## Hf2PS2 (R-3m)
ML-r2SCAN+rVV10 results
R(550 nm): 28.4 %